Calculated results with some random noise added

- θ-alumina, migration of the Fe interstitial, +3 charge state, unpaired electrons: 5: approximate r2SCAN migration barrier (along [0 1 0]) 0.72 eV